Estimates for ideal, clean interfaces

{"compound": "cubic SrPd2(100)/MAX-phase Ti2GaN(0001)", "method": "ML-r²SCAN+rVV10", "work of separation (WoS) [J/m²]": 3.36}
{"compound": "Pt(001)/β-NaFeO2-type LiGaO2(100) stack", "method": "ML-r²SCAN+rVV10", "remark": "this method failed a lab check: a work of adhesion's change between two substrates", "interfacial cleavage energy [J/m²]": 1.95}
{"compound": "hexagonal YB2(11-20)/orthorhombic CoGe2(201)", "method": "ML-r²SCAN+rVV10", "work of separation (WoS) [J/m²]": 2.82}
{"compound": "tetragonal ZrO2(100)/rhombohedral Sr3P2O8(0001)", "method": "ML-r²SCAN+rVV10", "work of separation (WoS) [J/m²]": 1.04}
{"compound": "W(110)/delafossite-type PdCoO2(01−11) stack", "method": "ML-r²SCAN+rVV10", "remark": "this method has passed no lab check, and failed one on pairs that react", "interfacial cleavage energy [J/m²]": 3.7}
{"compound": "Pm-3m BaMoO3(100) on Fd-3m LaMg2(100)", "method": "ML-r²SCAN+rVV10", "work of separation (WoS) [J/m²]": 2.22}
{"compound": "P63/mmc Tc(10-10) on Im-3m Cr(110)", "method": "ML-r²SCAN+rVV10", "work of separation (WoS) [J/m²]": 4.8}
{"compound": "Rh(001) on LiGaO2(010) (β-NaFeO2 structure)", "method": "ML-r²SCAN+rVV10", "remark": "this method failed a lab check: a work of adhesion's change between two substrates", "interfacial cleavage energy [J/m²]": 1.78}
{"compound": "P-6m2 TaN(11-20) on R-3 ZnGeO3(0001)", "method": "ML-r²SCAN+rVV10", "remark": "this method failed a lab check: work of separation", "work of separation (WoS) [J/m²]": 2.08}
{"compound": "trigonal SnSe2(0001)/hexagonal CuScO2(10-10)", "method": "ML-r²SCAN+rVV10", "work of separation (WoS) [J/m²]": 0.37}
{"compound": "cubic AcH2(110)/fcc Au(100)", "method": "ML-r²SCAN+rVV10", "work of separation (WoS) [J/m²]": 2.01}
{"compound": "bcc Nb(110)/rhombohedral CdCN2(01-12)", "method": "ML-r²SCAN+rVV10", "remark": "this method failed a lab check: work of separation", "work of separation (WoS) [J/m²]": 2.82}
{"compound": "rock-salt TbAs(100)/cubic CdTe(100)", "method": "ML-r²SCAN+rVV10", "remark": "this method failed a lab check: work of separation", "work of separation (WoS) [J/m²]": 0.56}
{"compound": "A15 Nb3Te(100)/cubic Cs2TeBr6(100)", "method": "ML-r²SCAN+rVV10", "remark": "this method failed a lab check: work of separation", "work of separation (WoS) [J/m²]": 0.55}
{"compound": "orthorhombic Co2Si(101)/cubic RbCaF3(100)", "method": "ML-r²SCAN+rVV10", "remark": "this method failed a lab check: work of separation", "work of separation (WoS) [J/m²]": 0.84}
{"compound": "cubic YP(100)/hexagonal AuSn(10-10)", "method": "ML-r²SCAN+rVV10", "work of separation (WoS) [J/m²]": 0.93}
{"compound": "trigonal Sb2Te(0001)/rhombohedral Ti2O3(0001)", "method": "ML-r²SCAN+rVV10", "work of separation (WoS) [J/m²]": 1.23}
{"compound": "α-V3S(100)/cubic Si(110)", "method": "ML-r²SCAN+rVV10", "remark": "this method failed a lab check: work of separation", "work of separation (WoS) [J/m²]": 3.14}
{"compound": "orthorhombic Ni2Ge(100)/orthorhombic HfSi(001)", "method": "ML-r²SCAN+rVV10", "work of separation (WoS) [J/m²]": 3.58}
{"compound": "D0a TaNi3(010)/δ-NbN(100)", "method": "ML-r²SCAN+rVV10", "work of separation (WoS) [J/m²]": 4.32}
{"compound": "Ce(001)/wurtzite-type AlN(11−20) stack", "method": "ML-r²SCAN+rVV10", "remark": "this method failed its lab check", "interfacial cleavage energy [J/m²]": 2.17}
{"compound": "B2 HoRh(100)/rhombohedral LiTaO3(11-20)", "method": "ML-r²SCAN+rVV10", "remark": "this method failed a lab check: work of separation", "work of separation (WoS) [J/m²]": 2.06}
{"compound": "antifluorite Rh2P(110)/trigonal Si3N4(10-10)", "method": "ML-r²SCAN+rVV10", "remark": "this method failed a lab check: work of separation", "work of separation (WoS) [J/m²]": 2.04}
{"compound": "cubic KCl(110)/scheelite-type ZrGeO4(112)", "method": "ML-r²SCAN+rVV10", "work of separation (WoS) [J/m²]": 0.59}
{"compound": "Fm-3m SnTe(110) on I4/mmm KAgO(101)", "method": "ML-r²SCAN+rVV10", "work of separation (WoS) [J/m²]": 0.49}
{"compound": "monoclinic Ga2O3(100)/tetragonal AgGaS2(101)", "method": "ML-r²SCAN+rVV10", "work of separation (WoS) [J/m²]": 0.42}
{"compound": "Al(001)/rhombohedral trifluoride-type AlF3(01−12) stack", "method": "ML-r²SCAN+rVV10", "remark": "this method failed a lab check: a work of adhesion's change between two substrates", "interfacial cleavage energy [J/m²]": 0.36}
{"compound": "orthorhombic SiS2(010)/rhombohedral LaAlO3(01-12)", "method": "ML-r²SCAN+rVV10", "work of separation (WoS) [J/m²]": 0.37}
{"compound": "Fm-3m Co2FeAl(110) on Fd-3m Si(100)", "method": "ML-r²SCAN+rVV10", "remark": "this method failed a lab check: work of separation", "work of separation (WoS) [J/m²]": 3.45}
{"compound": "hexagonal ZnS(0001)B/β-Zr2N2S(0001)", "method": "ML-r²SCAN+rVV10", "work of separation (WoS) [J/m²]": 0.55}
{"compound": "Fm-3m TiN(100) on Fd-3m PrPt2(100)", "method": "ML-r²SCAN+rVV10", "work of separation (WoS) [J/m²]": 1.84}
{"compound": "hexagonal CdS(10-10)/tetragonal BaAl2Te4(100)", "method": "ML-r²SCAN+rVV10", "work of separation (WoS) [J/m²]": 0.28}